# Output of a DFT surrogate (not simulated directly)

ML-r²SCAN gives Ca3CdTa2O9(01-12) (P-3m1, trigonal) an ionisation energy of 6.13 eV.
ML-r²SCAN gives the (130) facet of BiCa2O2(VO4) (Cmcm, orthorhombic) an ionisation energy of 5.36 eV.